formula & space group & case & theory & remark & mid-gap defect formation energy in the most favourable chemical-potential limit [eV] \\
\hline
CdZnTe2 & P-4m2 & Ge on Te's site & an ML model of the study of a defect (r²SCAN+rVV10, against HSE06's band edges, with one trapped carrier's self-interaction removed) & further charges may be stable & 1.8 \\